At the ML-r2SCAN+rVV10 level, amorphous Si41Se17Te42 (remark: a learned potential made the glass) shows a Young's modulus of elasticity of 20.8 GPa. At the ML-r2SCAN meta-GGA level, non-crystalline Fe69Nb12P13Ti6 (remark: a learned potential made the glass; the modulus is about 15% above a fully relaxed glass's) shows a Young's modulus of elasticity of 144 GPa.